Surrogate-model predictions

baddeleyite-type hafnium(IV) oxide, complex of an interstitial vanadium atom and an interstitial F atom / ML-estimated HSE (remark: shallow levels aren't counted) / transition level above valence band (-1/-2) 5.09 eV
monoclinic ZrO2 in P21/c, B on Zr's site next to a vacancy of O / ML-HSE (remark: shallow levels aren't counted) / transition level above valence band (0/-1) 4.32 eV
ordered Hf0.5Zr0.5O2 in Pc, monoclinic, Re–Cd defect pair (Re_{Zr}–Cd_{Hf}), ordered alloy structure / estimated HSE / binding energy (positive if they attract) (Cd_Hf(-2) + Re_Zr(+1) → Cd_Hf–Re_Zr(-1)) 0.51 eV
gallium mononitride, O–As defect pair (O_{i}–As_{N}) / ML-HSE / binding energy (positive if they attract) (As_N(+1) + O_i(0) → As_N–O_i(+1)) 0.67 eV
gallium(III) antimonide, Ge hopping between interstitial positions, doubly positive / ML-predicted r²SCAN / migration barrier 1.11 eV
wurtzite AlN in P63mc, Ge on Al's site next to interstitial Cr / ML-estimated HSE (remark: shallow levels aren't counted) / transition level above valence band (+2/+1) 3.05 eV
ordered In0.5Ga0.5As in P-4m2, tetragonal, Co hopping between interstitial positions, ordered zinc-blende, net charge 0 / ML-r²SCAN / migration barrier 0.32 eV
tin(IV) oxide in P42/mnm, tetragonal, Bi hopping between interstitial positions, rutile, net charge +5 / surrogate HSE / migration barrier 1.78 eV
2H-MoS2 in P63/mmc, La on Mo's site next to Zn on Mo's site / ML-estimated HSE / binding energy (positive if they attract) (La_Mo(-1) + Zn_Mo(-1) → La_Mo–Zn_Mo(-2)) 0.64 eV
sinoite (disilicon dinitride oxide), Nb–Li defect pair (Nb_{Si}–Li_{Si}) / surrogate HSE / binding energy (positive if they attract) (Li_Si(-2) + Nb_Si(+1) → Li_Si–Nb_Si(-1)) 2.05 eV
carborundum in F-43m, cubic, Hf hopping between interstitial positions, 3C, doubly positive / ML-HSE / migration barrier 1.97 eV
titanium(IV) oxide in I41/amd, tetragonal, diffusion of Ti-site Ni via Ti vacancies, anatase, doubly positive / ML-predicted r²SCAN / migration barrier 2.39 eV
bixbyite diindium trioxide, vacancy–Hf defect pair (V_{O}–Hf_{In}) / ML-predicted HSE / binding energy (positive if they attract) (Hf_In(+1) + v_O(+1) + e⁻ → Hf_In–v_O(+1)) -0.56 eV
β-Si3N4 in P63/m, Br on N's site next to Si on N's site / surrogate HSE / binding energy (positive if they attract) (Br_N(+2) + Si_N(+1) → Br_N–Si_N(+3)) -0.95 eV
theta-aluminum(III) oxide, S–Hf defect pair (S_{O}–Hf_{Al}) / surrogate HSE / binding energy (positive if they attract) (Fermi level at mid-gap) -0.09 eV
yttrium sesquioxide in Ia-3, cubic, As hopping between interstitial positions, bixbyite, singly positive / surrogate r²SCAN / migration barrier 1.15 eV
2H-tungsten(IV) selenide in P63/mmc, hexagonal, Na–C defect pair (Na_{i}–C_{i}) / surrogate HSE / binding energy (positive if they attract) (C_i(+1) + Na_i(+1) → C_i–Na_i(+2)) -0.13 eV
quartz (silicon(IV) oxide) in P3221, trigonal, Sc–Fe defect pair (Sc_{Si}–Fe_{Si}) / estimated HSE / binding energy (positive if they attract) (Fe_Si(+1) + Sc_Si(0) → Fe_Si–Sc_Si(+1)) 0.8 eV
2H-tungsten(IV) sulfide in P63/mmc, hexagonal, Sn–Re defect pair (Sn_{W}–Re_{W}) / surrogate HSE (remark: shallow levels aren't counted) / transition level above valence band (0/-1) 0.11 eV
gallium monophosphide, Zr–Se defect pair (Zr_{Ga}–Se_{P}) / surrogate HSE / binding energy (positive if they attract) (between neutral defects) 0.93 eV
alpha-quartz germanium(IV) oxide in P3121, trigonal, Y–Ti defect pair (Y_{Ge}–Ti_{Ge}) / surrogate HSE / binding energy (positive if they attract) (between neutral defects) 0.46 eV
h-BN in P63/mmc, La on B's site next to O on N's site / ML-predicted HSE / binding energy (positive if they attract) (between neutral defects) 3.26 eV
tetragonal strontium titanium trioxide, F–Si defect pair (F_{i}–Si_{Sr}) / ML-estimated HSE / binding energy (positive if they attract) (Si_Sr(0) + F_i(-1) → Si_Sr–F_i(-1)) 0.42 eV
aluminium arsenide, diffusion of Al-site W via Al vacancies, doubly negative / estimated r²SCAN / migration barrier 2.26 eV